ML estimates for materials that may not exist:

- amorphous gallium lanthanum zirconium oxynitride (Ga0.66La0.23Zr0.11O0.964N0.394): ML-r2SCAN+rVV10 (remark: a learned potential made the glass) formation energy -2.1 eV per atom
- a-S0.56P0.3La0.14: ML-r2SCAN+rVV10 (remark: a learned potential made the glass) formation energy -0.8 eV per atom
- amorphous C21H23Si48N8 at 2.389 g/cm³: ML-r2SCAN+rVV10 (remark: a learned potential made the glass) formation energy 0.0 eV per atom
- a-Hf0.85N0.15 (mass density 2.565 g cm⁻³): ML-r2SCAN+rVV10 (remark: a learned potential made the glass) formation energy -0.3 eV per atom
- non-crystalline C$_{4}$H$_{11}$Si$_{85}$ (mass density 2.280 g cm⁻³): ML-r2SCAN+rVV10 (remark: a learned potential made the glass) formation energy 0.3 eV per atom
- amorphous Ge89N11 oxide: ML-r2SCAN+rVV10 (remark: a learned potential made the glass) formation energy -1.7 eV per atom
- amorphous Ti21Sb14Te65: ML-r2SCAN+rVV10 (remark: a learned potential made the glass) formation energy -0.3 eV per atom
- a-Te0.93Si0.07: ML-r2SCAN+rVV10 (remark: a learned potential made the glass) formation energy 0.1 eV per atom
- amorphous Ni48H52 at 2.065 g/cm³: ML-r2SCAN+rVV10 (remark: a learned potential made the glass) formation energy 0.1 eV per atom
- a-Pb0.53Zr0.47O1.47: ML-r2SCAN+rVV10 (remark: a learned potential made the glass) formation energy -2.6 eV per atom
- Zr0.64Cu0.24Ga0.06W0.06 metallic glass: ML-r²SCAN (remark: a learned potential made the glass) formation energy 0.0 eV per atom
- a-Si0.97Zn0.03Ox: ML-r2SCAN+rVV10 (remark: a learned potential made the glass) formation energy -3.0 eV per atom